Estimates, from a fitted model

compound | ML-estimated bulk modulus [GPa]
Hf0.94Ho0.06 (P6_3/mmc) = 104
MgS0.05W0.95O4 = 150
Cu0.95H0.05KO2 = 35.7
GaMn2Mg = 74
K1.64Na0.36CdC2O6 = 51
Ir0.07Re0.93 = 378
Ga2SrDy2O7 = 160
Fe3Eu2Au = 75
SrMgC2O6 = 83
Ce0.91Fe4Sb10.773Bi1.197 = 88
Ti3InCN = 187
Ni2Ge (dinickel germanide) = 178
Sb3EuO7 (Cmcm) = 92
Ni4Sb10.82Sn1.18 = 88
SnTlLuTe3S5 = 26.8
AlBPt = 205